{"compound": "intermetallic VFeRu3(20-1) surface", "space_group": "No. 2", "method": "ML-r2SCAN", "CO adsorption energy (r2SCAN) [eV]": -2.30}
{"compound": "strontium gallium aluminum selenide Sr2GaAlSe5", "space_group": "No. 36", "system": "nitrogen substitutional on selenium (N_{Se})", "method": "ML-HSE06", "remark": "further charges may be stable", "trap level Et − Ev (0/-1) [eV]": 0.94}
{"compound": "magnesium vanadium oxide Mg3V2O8", "space_group": "No. 64", "system": "fluorine substitutional on oxygen (F_{O})", "method": "an ML model of the study of a defect (r2SCAN, against HSE06's band edges)", "remark": "further charges may be stable", "defect formation energy E_f (EF at midgap, most favorable chemical potentials) [eV]": 0.41}
{"compound": "film of BaSiO3(001) on SrSe(100)", "method": "ML-r2SCAN+rVV10 with HSE06 band edges", "valence band discontinuity ΔEv (positive if higher in BaSiO3) [eV]": -2.51}